Surrogate-model predictions

β-Mn-type Mo₃Al₂C (100)/rhombohedral InSe (0001) interface by surrogate r2SCAN+rVV10 (remark: this method failed a lab check: work of separation) -> interface separation energy 1.04 J/m2
Fm-3m Fe3Si(110) on Fd-3m LaRh2(100) by surrogate r2SCAN+rVV10 -> interface separation energy 3.34 J/m2
hexagonal Ti (10-11)/bcc Nb (110) interface by surrogate r2SCAN+rVV10 -> interface separation energy 4.31 J/m2
Pm-3m VTc(100) on I41/amd YSi2(101) by surrogate r2SCAN+rVV10 -> interface separation energy 4.74 J/m2
Cmm2 V2MoO8(010) on Fd-3m Si(110) by surrogate r2SCAN+rVV10 -> interface separation energy 2.65 J/m2
P63/mcm Ti5Si3(0001) on R-3m As(0001) by surrogate r2SCAN+rVV10 -> interface separation energy 2.33 J/m2
tetragonal Sn (100)/cubic BaNbO₃ (111) interface by surrogate r2SCAN+rVV10 -> interface separation energy 2.22 J/m2
Pnma TiSi(001) on Im-3m Nb(100) by surrogate r2SCAN+rVV10 -> interface separation energy 3.9 J/m2
monoclinic Hf₂Te (100)/trigonal TiTe₂ (0001) interface by surrogate r2SCAN+rVV10 -> interface separation energy 1.01 J/m2
orthorhombic Ti₃B₄ (001)/orthorhombic Ni₃B (010) interface by surrogate r2SCAN+rVV10 -> interface separation energy 5.05 J/m2
cubic HfRu (100)/hexagonal Nb₅N₆ (10-10) interface by surrogate r2SCAN+rVV10 -> interface separation energy 4.12 J/m2
Im-3m W(110) on Cmce Ga(100) by surrogate r2SCAN+rVV10 -> interface separation energy 3.49 J/m2
hexagonal HfB₂ (0001)/6H SiC (0001)B interface by surrogate r2SCAN+rVV10 (remark: this method failed a lab check: work of separation) -> interface separation energy 6.39 J/m2
orthorhombic Ag₃Sn (021)/SnSe (100) [Pnma] interface by surrogate r2SCAN+rVV10 (remark: this method failed a lab check: work of separation) -> interface separation energy 0.72 J/m2
Pnma CaTiO3(100) on Cmcm CaPtO3(110) by surrogate r2SCAN+rVV10 -> interface separation energy 3.37 J/m2
trigonal Ni₂In₃ (10-10)/L12 CuAu₃ (110) interface by surrogate r2SCAN+rVV10 -> interface separation energy 2.66 J/m2
paraelectric BaAl₂O₄ (0001)/cubic CdTe (111)B interface by surrogate r2SCAN+rVV10 -> interface separation energy 0.8 J/m2
tetragonal Ni₂B (101)/orthorhombic YGe (001) interface by surrogate r2SCAN+rVV10 -> interface separation energy 3.02 J/m2
I41/amd Sn(100) on Pmc21 AlInN2(100) [wurtzite (11-20)] by surrogate r2SCAN+rVV10 (remark: this method failed a lab check: work of separation) -> interface separation energy 1.45 J/m2
perovskite KMgH₃ (110)/tetragonal Sr₃Ti₂O₇ (001) interface by surrogate r2SCAN+rVV10 -> interface separation energy 0.45 J/m2
cubic CoSi₂ (110)/orthorhombic Ir₂Si (010) interface by surrogate r2SCAN+rVV10 -> interface separation energy 4.43 J/m2
tetragonal WSi₂ (001)/rhombohedral Bi₂Te₃ (0001) interface by surrogate r2SCAN+rVV10 (remark: this method failed a lab check: work of separation) -> interface separation energy 0.66 J/m2
cubic TiC (100)/tetragonal Ga₂AsP (001) [zincblende (100)] interface by surrogate r2SCAN+rVV10 (remark: this method failed a lab check: work of separation) -> interface separation energy 1.07 J/m2
Pm-3m YMg(100) on P2/c GdTaO4(001) by surrogate r2SCAN+rVV10 (remark: this method failed a lab check: work of separation) -> interface separation energy 2.68 J/m2
chalcopyrite CaGeN₂ (110)/orthorhombic BaPdS₂ (010) interface by surrogate r2SCAN+rVV10 -> interface separation energy 0.61 J/m2
orthorhombic ZrGe₂ (010)/cubic PdCu₃ (111) interface by surrogate r2SCAN+rVV10 -> interface separation energy 3.08 J/m2
Pm-3m MgAg(111) on Fm-3m Co2FeAl(110) by surrogate r2SCAN+rVV10 -> interface separation energy 2.58 J/m2
tetragonal ZrO₂ (101)/orthorhombic Ag₃PS₄ (100) interface by surrogate r2SCAN+rVV10 -> interface separation energy 0.65 J/m2
P6/mmm NbB2(10-11) on R-3c NdAlO3(11-20) by surrogate r2SCAN+rVV10 (remark: this method failed a lab check: work of separation) -> interface separation energy 1.51 J/m2
CsCl-type PrCd (100)/cubic HfW₂ (111) interface by surrogate r2SCAN+rVV10 -> interface separation energy 3.4 J/m2
cubic ScPd₃ (110)/monoclinic Ti₈Se₃ (001) interface by surrogate r2SCAN+rVV10 -> interface separation energy 3.43 J/m2
C15 NdMg₂ (111)/fcc Au (111) interface by surrogate r2SCAN+rVV10 -> interface separation energy 2.79 J/m2